Estimated by a model fitted to DFT

Q: What does ML-predicted r2SCAN+rVV10 give for NaHF$_{2}$ (01$\bar{1}$2) covered by Cu (100) (remark: this method failed a lab check: work of separation)?
A: The separation work is 0.37 J/m².

Q: What does ML-predicted r2SCAN+rVV10 give for CuPd (110)/rutile-type MgF$_{2}$ (100) (remark: this method failed a lab check: a work of adhesion's change between two substrates)?
A: The ideal work of separation (W$_{sep}$) is 0.42 J/m².

Task: estimate the ML-predicted r2SCAN+rVV10 result for Pm-3m TiRe(110) on R-3 In6WO12(12-3-1) (remark: this method failed a lab check: work of separation).
Answer: separation work 3.28 J/m²

Q: What does ML-predicted r2SCAN+rVV10 give for GaAs (110) covered by K$_{2}$SO$_{4}$ (100)?
A: The separation work is 0.33 J/m².

Q: What does ML-predicted r2SCAN+rVV10 give for YNiSb (110) covered by GaSb (110)?
A: The separation work is 1.88 J/m².

Task: estimate the ML-predicted r2SCAN+rVV10 result for Cu$_{2}$HgSiTe$_{4}$ (110) covered by Sn$_{2}$S$_{3}$ (001).
Answer: separation work 0.3 J/m²

Q: What does ML-predicted r2SCAN+rVV10 give for Sr$_{3}$SnO (100) covered by Ni (111)?
A: The separation work is 2.18 J/m².

Task: estimate the ML-predicted r2SCAN+rVV10 result for RuAl (110)/rock salt-type HfC (110) (remark: this method has passed no lab check, and failed one on pairs that react).
Answer: ideal work of separation (W$_{sep}$) 4.37 J/m²

Task: estimate the ML-predicted r2SCAN+rVV10 result for MnGa (001) covered by Os (0001).
Answer: separation work 4.98 J/m²

Q: What does ML-predicted r2SCAN+rVV10 give for P63/mmc Co(0001) on I-42d SiO2(110) (remark: this method failed a lab check: work of separation)?
A: The separation work is 1.77 J/m².

Q: What does ML-predicted r2SCAN+rVV10 give for ErAuSn (110) covered by HfMo$_{2}$ (110) (remark: this method failed a lab check: work of separation)?
A: The separation work is 3.24 J/m².

Task: estimate the ML-predicted r2SCAN+rVV10 result for P-3m1 SiTe2(10-10) on P21/m PbTi3O7(001) (remark: this method failed a lab check: work of separation).
Answer: separation work 0.38 J/m²

Q: What does ML-predicted r2SCAN+rVV10 give for Pnma Fe3C(110) on P4/mmm CuAu(001)?
A: The separation work is 3.37 J/m².

Task: estimate the ML-predicted r2SCAN+rVV10 result for RuAl$_{2}$ (111) covered by SrSn (001) (remark: this method failed a lab check: work of separation).
Answer: separation work 1.55 J/m²

Task: estimate the ML-predicted r2SCAN+rVV10 result for SmRh (100) covered by Ta$_{4}$N$_{5}$ (001).
Answer: separation work 3.62 J/m²

Task: estimate the ML-predicted r2SCAN+rVV10 result for GeSe (100) covered by BaMg$_{2}$As$_{2}$ (0001).
Answer: separation work 0.6 J/m²